Estimates for ideal, clean interfaces

## Fm-3m ScS(100) on P4/nmm BiOI(001)
ML-estimated r2SCAN+rVV10 results
remark: this method failed a lab check: work of separation
W_sep: 0.43 J/m²

## Hf3Al3C5(0001) grown on WN(10-10)
ML-estimated r2SCAN+rVV10 results
W_sep: 3.24 J/m²

## Ga4GeO8(001) grown on Cu2CdGeTe4(110)
ML-estimated r2SCAN+rVV10 results
W_sep: 0.64 J/m²

## Ti2AlC(0001) grown on Ag3Sn(100)
ML-estimated r2SCAN+rVV10 results
W_sep: 3.57 J/m²

## P-3m1 Pr2O2S(01-11) on P42/mmc PtS(110)
ML-estimated r2SCAN+rVV10 results
W_sep: 1.06 J/m²

## BiOBr(001) grown on NdB3O6(10-1)
ML-estimated r2SCAN+rVV10 results
W_sep: 0.32 J/m²

## CdZnTe2(100) [zincblende (110)] grown on FeSi(100)
ML-estimated r2SCAN+rVV10 results
W_sep: 1.18 J/m²

## Pb(001) on RuO2(101) (rutile structure)
ML-estimated r2SCAN+rVV10 results
remark: this method has passed no lab check, and failed one on pairs that react
W_sep: 1.24 J/m²

## Pb(111) grown on TlBiTe2(0001)
ML-estimated r2SCAN+rVV10 results
remark: this method failed a lab check: work of separation
W_sep: 0.41 J/m²

## I-42d CuAlSe2(110) on Cmc21 ZrGeTe4(010)
ML-estimated r2SCAN+rVV10 results
W_sep: 0.34 J/m²

## Ta2Si(112) grown on SnSb2Te4(0001)
ML-estimated r2SCAN+rVV10 results
remark: this method failed a lab check: work of separation
W_sep: 2.13 J/m²

## ThN(100) grown on MgGeP2(001)
ML-estimated r2SCAN+rVV10 results
remark: this method failed a lab check: work of separation
W_sep: 1.79 J/m²

## TaGe2(10-11) grown on NdN(100)
ML-estimated r2SCAN+rVV10 results
remark: this method failed a lab check: work of separation
W_sep: 1.91 J/m²

## NiSi2(110)–Ta(110) interface
ML-estimated r2SCAN+rVV10 results
remark: this method has passed no lab check, and failed one on pairs that react
W_sep: 4.09 J/m²

## Sb2Te(0001) grown on Ti5Si3(10-11)
ML-estimated r2SCAN+rVV10 results
W_sep: 2.28 J/m²

## CuAl2(101) grown on HfS2(0001)
ML-estimated r2SCAN+rVV10 results
remark: this method failed a lab check: work of separation
W_sep: 0.49 J/m²

## LaYO3(110) grown on RbTmO2(0001)
ML-estimated r2SCAN+rVV10 results
W_sep: 0.58 J/m²

## Ag2MoO4(111) grown on ZnO(0001)A
ML-estimated r2SCAN+rVV10 results
W_sep: 1.17 J/m²

## MgAg(100) grown on Sr3P2O8(01-12)
ML-estimated r2SCAN+rVV10 results
remark: this method failed a lab check: work of separation
W_sep: 0.83 J/m²

## BeS(100) grown on IrF3(10-14)
ML-estimated r2SCAN+rVV10 results
W_sep: 2.93 J/m²

## Mo(110) grown on Ni3Se2(10-11)
ML-estimated r2SCAN+rVV10 results
W_sep: 2.81 J/m²

## CoB(210) grown on AlAs(100)
ML-estimated r2SCAN+rVV10 results
remark: this method failed a lab check: work of separation
W_sep: 2.13 J/m²

## P4/nmm InBi(001) on P4/mmm MnGa(001)
ML-estimated r2SCAN+rVV10 results
W_sep: 1.72 J/m²

## Zr(10-11) grown on Ag3Sn(001)
ML-estimated r2SCAN+rVV10 results
W_sep: 2.88 J/m²

## PrHg(110) grown on V2MoO8(010)
ML-estimated r2SCAN+rVV10 results
remark: this method failed a lab check: work of separation
W_sep: 3.14 J/m²

## PbTi3O7(100) grown on CaF2(110)
ML-estimated r2SCAN+rVV10 results
W_sep: 1.06 J/m²

## VIr3(111) grown on NbRh3(111)
ML-estimated r2SCAN+rVV10 results
W_sep: 6.08 J/m²

## CuAu3(100) grown on LaBi(100)
ML-estimated r2SCAN+rVV10 results
W_sep: 1.82 J/m²

## Mg(0001) grown on SrGa4(101)
ML-estimated r2SCAN+rVV10 results
W_sep: 1.38 J/m²

## Ta2C(0001) grown on Zr5Si3(0001)
ML-estimated r2SCAN+rVV10 results
W_sep: 4.53 J/m²

## CoSn(10-10) grown on Tc(10-10)
ML-estimated r2SCAN+rVV10 results
W_sep: 4.26 J/m²

## Ar(111) grown on Sr2TiO4(110)
ML-estimated r2SCAN+rVV10 results
W_sep: 0.15 J/m²